Formula, Functional, Work per unit area to rigidly separate the interface [J m⁻²]
α-In2Se3 monolayer (tetrahedral In down)/Td-WTe2 interface, ML-r²SCAN+rVV10, 0.24
monolayer PbI2 on VSe2, ML-r²SCAN+rVV10, 0.20